Surrogate-model predictions

cubic Y2O3, As_Y-Sr_Y pair
functional: surrogate HSE06
binding energy of the neutral pair: 2.36 eV

zinc-blende InP, 1NN complex of the As-on-In substitution with As occupying one In site
functional: estimated HSE06
binding energy for As_In(0) + As_In(0) → As_In–As_In(0): 0.36 eV

germanium, Cd_Ge substitution paired with a Sn_Ge substitution
functional: ML-HSE06
charge-conserving binding energy for Cd_Ge(-2) + Sn_Ge(0) → Cd_Ge–Sn_Ge(-2): -0.13 eV

diamond cubic Si in Fd-3m, Pd on Si's site next to a vacancy of Si
functional: ML-HSE06
association energy for Pd_Si(-1) + v_Si(-1) → Pd_Si–v_Si(-2): 3.11 eV